Q: What does ML-r2SCAN+rVV10 with HSE06 band edges give for interstitial O in Na4Tl3CoO8 [R-3m] (in the growth that favours it most) (remark: further charges may be stable)?
A: The ΔH_f (E_F = E_VBM + E_g/2) is 2.02 eV.

Task: estimate the ML-r²SCAN result for orthorhombic Nb2Cu2B [Cmcm, #63].
Answer: shear modulus 93 GPa

Task: estimate the ML-HSE06 result for rhombohedral TlSbPo2 [R-3m, #166].
Answer: predicted band gap 0.00 eV

Q: What does ML-r2SCAN+rVV10 give for GeSiSe glass (atomic ratio Ge:Si:Se = 41:20:39) (remark: a learned potential made the glass)?
A: The mass density ρ_m is 4.28 g/cm^3.